non-crystalline As9S57Sb26Ti8
functional: ML-r²SCAN
remark: a learned potential made the glass
ε(0): 18.8

amorphous Si47Li38In15 oxide
functional: ML-r²SCAN
remark: a learned potential made the glass
ε(0): 7.34

amorphous Si47Mo39B14 oxynitride with 17% N
functional: ML-r²SCAN
remark: a learned potential made the glass
ε(0): 7.7

non-crystalline In0.5Ba0.45Zr0.05O1.3
functional: ML-r²SCAN
remark: a learned potential made the glass
ε(0): 15.6

non-crystalline S63Se23Si14
functional: ML-r²SCAN
remark: a learned potential made the glass
ε(0): 5.12

amorphous P47Si28Hf25 oxynitride with 20% N
functional: ML-r²SCAN
remark: a learned potential made the glass
ε(0): 7.17

amorphous Si69Sn25Ga6 oxide
functional: ML-r²SCAN
remark: a learned potential made the glass
ε(0): 5.81

non-crystalline N0.66Si0.31C0.03 (ρ = 2.618 g/cm³)
functional: ML-r²SCAN
remark: a learned potential made the glass
ε(0): 6.37